Output of a DFT surrogate for possibly hypothetical materials.

Task: estimate the ML-r2SCAN with HSE06 band edges result for Ti5Sn3 in contact with AlN(10-10) (remark: this method failed a lab check).
Answer: Schottky barrier height for electrons 2.36 eV

Task: estimate the ML-r²SCAN result for Mg10SN6 [Cmcm] (remark: without LO-TO splitting).
Answer: highest optical phonon frequency at Γ 674 cm⁻¹

Task: estimate the ML-r²SCAN result for the (0001) surface of Ta4O3 [P6/mmm].
Answer: surface energy 1.34 J m-2

Task: estimate the ML-r²SCAN result for Cs6Cd4Hg2Te7 [Cmc21].
Answer: formation enthalpy -0.90 eV/atom

Task: estimate the ML-r2SCAN+rVV10 with HSE06 band edges result for Cc Cu2SnS3(010) on P42/mnm SnO2(100), fit 2.
Answer: hole barrier from the film into the substrate 2.82 eV

Q: What does ML-r²SCAN give for Sr7Bi5PN3 [P1]?
A: The plasma energy ħω_p (r2SCAN) is 2.03 eV.

Task: estimate the ML-r2SCAN with HSE06 band edges result for Ti on the Be site (Ti_Be) in ZnBe2Se3 [Cc] (Δμ at the growth limit of lowest defect ΔH_f) (remark: further charges may be stable).
Answer: defect formation enthalpy with the Fermi energy at midgap 1.64 eV

Q: What does ML-r2SCAN+rVV10 give for InSr2F [Fd-3m]?
A: The bulk modulus K is 35.9 GPa.

Task: estimate the ML-r2SCAN with HSE06 band edges result for CaSn3 in contact with Si(110) (remark: this method failed a lab check).
Answer: Schottky barrier height for electrons 0.66 eV

Task: estimate the ML-r²SCAN result for the (100) surface of Pb2Cu7Al3 [P2/m].
Answer: surface energy 0.71 J m-2

Q: What does ML-r²SCAN give for OsO2 in contact with O-terminated diamond(100)?
A: The areal energy density of the interface is -2.25 J m-2.

Task: estimate the ML-r2SCAN+rVV10 result for an IrO2(110) contact to WSi2N4 monolayer.
Answer: W_ad (unrelaxed) 0.55 J m-2

Task: estimate the ML-r²SCAN result for the (100) facet of Heusler YPd2Sn.
Answer: surface energy 1.25 J m-2

Q: What does ML-r²SCAN give for Y3Ge6P3Rh6Au2 [P4/nmm]?
A: The bulk modulus K is 145 GPa.

Q: What does ML-r²SCAN give for the (10-10) facet of ZrNb2N3 [P63/mmc]?
A: The workfunction is 3.59 eV.

Q: What does ML-r2SCAN and r2SCAN+rVV10 give for RbK3Te2 [P-4m2]?
A: The electronic part of the relative permittivity (ε_el) is 3.28.

Task: estimate the ML-r²SCAN result for Ba3SrAl2Sb2O12 [I4/m].
Answer: average linear thermal expansion coefficient at 300 K 9.4 ppm/°C

Task: estimate the ML-HSE06 with spin–orbit coupling result for the junction between InxGa1−xAs (x = 0.875) and InxAl1−xAs (x = 0.25), strained to In0.35Ga0.65As (001) (remark: this method failed a lab check).
Answer: hole barrier from the first layer into the second layer 0.54 eV

Q: What does ML-r2SCAN+rVV10 give for Ni4Be3Al [P4/mmm]?
A: The predicted E_g is 0.00 eV.

Q: What does an ML model of a dielectric-dependent hybrid with spin–orbit coupling give for the junction between SrSnO3 and BiInO3, strained to KTaO3 (001) (remark: this method failed a lab check)?
A: The electron barrier from the first layer into the second layer is 0.58 eV.

Q: What does ML-r2SCAN+rVV10 give for amorphous B62Ni22Y9Si7 oxide (remark: a learned potential made the glass)?
A: The formation energy E_f is -2.56 eV/atom.

Task: estimate the ML-HSE result for Dy2PbSi [I41/amd] (remark: 4f levels left out).
Answer: predicted E_g 0.00 eV

Q: What does ML-r²SCAN give for a neutral vacancy on the Fe sublattice (V_Fe) in TiMnFe8Ge2 [C2/c] (Fe-rich chemical potentials)?
A: The defect formation energy is 1.12 eV.

Q: What does ML-HSE06 with spin–orbit coupling give for the junction between InAs1−xPx (x = 0.0625) and Al0.0625Ga0.9375As0.5Sb0.5, strained to GaSb (001) (remark: this method failed a lab check)?
A: The electron barrier from the first layer into the second layer is 0.46 eV.